Estimates from a network trained on simulations for real and hypothetical materials (not simulated directly).

Calculations on triclinic C7H13InO2 in No. 2 with ML-r²SCAN+rVV10 yield a formation energy per atom of -0.28 eV per atom.
Calculations on orthorhombic ScMg2Pd intermetallic in No. 63 with ML-r2SCAN yield a formation energy per atom of -0.46 eV per atom.
With ML-r2SCAN, we obtain for cubic HoHfSiRh in No. 216 a formation energy per atom of -0.71 eV per atom.
With ML-r2SCAN, we obtain for rhombohedral LiScTi4Pt4Sn5 in No. 160 a formation energy per atom of -0.88 eV per atom.
With ML-r2SCAN, we obtain for orthorhombic Hf2TiN (hafnium titanium nitride) in No. 71 a formation energy per atom of -1.02 eV per atom.
Calculations on orthorhombic Cs3Cu2O4 (cesium copper oxide) in No. 63 with ML-r2SCAN yield a formation energy per atom of -1.15 eV per atom.
With ML-r2SCAN, we obtain for tetragonal Hf19Ir25Ga11 intermetallic in No. 79 a formation energy per atom of -0.96 eV per atom.
Calculations on cubic Os2ZrSi (osmium zirconium silicide) in No. 225 with ML-r2SCAN yield a formation energy per atom of -0.44 eV per atom.
With ML-r2SCAN, we obtain for orthorhombic BaY6NiAs2Se5 in No. 47 a formation energy per atom of -1.89 eV per atom.
Calculations on hexagonal Sr4Ag9Ga13 intermetallic in No. 187 with ML-r2SCAN yield a formation energy per atom of -0.26 eV per atom.
Calculations on orthorhombic SnHgSe2 (tin mercury selenide) in No. 26 with ML-rev-vdW-DF2 yield a formation energy per atom of -0.26 eV per atom.
Calculations on hexagonal YNi2Zn3 intermetallic in No. 191 with ML-r2SCAN yield a formation energy per atom of -0.38 eV per atom.